Task: estimate the ML-r2SCAN result for crystalline Au<sub>3</sub>Ti/a-Al<sub>2</sub>O<sub>3</sub>, with 4.5 O/nm² at the interface (remark: a learned potential made the glass; this method failed a lab check).
Answer: effective work function 5.3 eV

Q: What does ML-r2SCAN give for crystalline Hf3TiN4 on amorphous HfO2 with 4.5 O/nm² between them (remark: a learned potential made the glass; this method failed a lab check)?
A: The effective work function is 4.1 eV.

Task: estimate the ML-r2SCAN result for crystalline Hf/a-HfSiO<sub>4</sub> (remark: a learned potential made the glass; this method failed a lab check).
Answer: effective work function 3.9 eV

Task: estimate the ML-r2SCAN result for crystalline Ti<sub>3</sub>MoN<sub>4</sub>/a-HfO<sub>2</sub> (remark: a learned potential made the glass; this method failed a lab check).
Answer: effective work function 3.8 eV